Values estimated by a neural network for known or invented materials

Calculations on hexagonal palladium telluride (PdTe) [P63/mmc] with ML-DFT-r2SCAN yield a zero point energy of 19 meV/atom.
Calculations on As3O5 [P2/c] with ML-r2SCAN+U yield a zero point energy of 68 meV/atom.
Calculations on rhombohedral thallium yttrium selenide (TlYSe2) [R-3m] with ML-r2SCAN+rVV10 yield a zero point energy of 20 meV/atom.
Calculations on Cu2HgSiTe4 [P-6m2] with ML-DFT-r2SCAN yield a zero point energy of 25 meV/atom.
Calculations on BaMg2Pd [Cmcm] with ML-DFT-r2SCAN yield a zero point energy of 24 meV/atom.
With ML-DFT-r2SCAN, we obtain for triclinic F2O3Sn2 [P-1] a zero point energy of 64 meV/atom.
With ML-DFT-r2SCAN, we obtain for tetragonal ordered Zn0.2Cd0.8O [I-4] a zero point energy of 50 meV/atom.
Calculations on C8H21NO3Se [P-1] with ML-DFT-r2SCAN yield a zero point energy of 209 meV/atom.
Calculations on cubic lithium tantalum selenide (Li3TaSe4) [P-43m] with ML-r2SCAN+rVV10 yield a zero point energy of 36 meV/atom.
Calculations on trigonal ordered BeS0.8Se0.2 [P3m1] with ML-r2SCAN+rVV10 yield a zero point energy of 73 meV/atom.
Calculations on triclinic calcium tantalum vanadium oxide (Ca2TaVO6) [P-1] with ML-DFT-r2SCAN yield a zero point energy of 64 meV/atom.
With ML-r2SCAN+rVV10, we obtain for orthorhombic ordered Zn1.5Cd0.5Si3Te6 [Pmn21] a zero point energy of 30 meV/atom.